Surrogate-model predictions

Compound  Space group  System  Theory  Result
wurtzite GaN  -  Ca_Ga-La_Ga pair  surrogate HSE06  binding energy of the complex formed via Ca_Ga(-1) + La_Ga(0) → Ca_Ga–La_Ga(-1) -0.03 eV
o-HfO2  Pca21  nearest-neighbour configuration of the C_O substitutional defect and a single Na interstitial  ML-estimated HSE06  defect-pair binding energy for C_O(-2) + Na_i(-1) → C_O–Na_i(-3) 0.25 eV
low quartz (SiO2)  -  Fe_Si-Cu_i pair  ML-predicted HSE06  reaction energy gain for Fe_Si(-1) + Cu_i(-1) → Fe_Si–Cu_i(-2) -0.22 eV
3C-GaP  -  1NN complex of In occupying one Ga site with the Ga_P substitutional defect  surrogate HSE06  binding energy (positive if they attract) (Ga_P(0) + In_Ga(0) → Ga_P–In_Ga(0)) 0.29 eV
crystalline InGaZnO4, with Ga and Zn ordered in rows  -  nearest-neighbour pair of one N atom in an interstitial position and an extra H atom between lattice sites  ML-HSE06  binding energy (positive if they attract) (H_i(+1) + N_i(-1) → H_i–N_i(0)) 1.48 eV
β-Ga2O3  -  interstitial N next to interstitial O  ML-predicted HSE06  binding energy in the neutral charge state 0.65 eV
3C-SiC  F-43m  nearest-neighbor pair of a F atom at an interstitial site and an Al_Si substitution  estimated HSE06  binding energy for all-neutral constituents 2.42 eV
HfZrO4  Pc  yttrium at a zirconium site beside indium in place of one zirconium atom, an ordered alloy  surrogate HSE06  binding energy (positive if they attract) (In_Zr(-1) + Y_Zr(-1) → In_Zr–Y_Zr(-2)) -0.14 eV
monoclinic ZrO2  -  Mg-on-Zr substitution directly beside Cd substituting for Zr  ML-estimated HSE06  binding energy (positive if they attract) (Cd_Zr(0) + Mg_Zr(0) → Cd_Zr–Mg_Zr(0)) 0.96 eV
silicon  -  As on Si's site next to Cu on Si's site  surrogate HSE06  binding energy (positive if they attract) (Fermi level at the conduction band's bottom) 1.34 eV
hexagonal BN  -  C_N substitutional defect with a single Ga atom replacing B as its nearest neighbour  surrogate HSE06  charge-conserving binding energy for C_N(-1) + Ga_B(0) → C_N–Ga_B(-1) 0.2 eV
zincite (ZnO)  -  first-neighbour pair formed by the Li interstitial and Zn on the O sublattice  estimated HSE06  binding energy for Zn_O(0) + Li_i(+1) → Zn_O–Li_i(+1) 0.45 eV